Estimates, from a fitted model

Columns: ML-estimated bandgap [eV]; ML-estimated heat of formation [eV/at.]; ML-estimated volume per atom [Å³ per atom]; ML-estimated bulk modulus K [GPa]
PtGeO: 1.24 -1.05 13.8 219
K0.236Cu2.714SbSe4: 0.64 -0.27 23 49.3
Li3O20: 2.15 -0.31 11.5 15.0
Ga2Na5Cl9O4: 3.66 -1.56 22 16.4
EuTb2S4: 1.71 -2.41 23 74
EuNaH3: 1.78 -0.54 13.9 29.4
Ag3TaRb3Cs3Te7: 1.63 -0.86 40 13.9
Cd0.4Ba0.6Te: 2.06 -1.41 36 31.8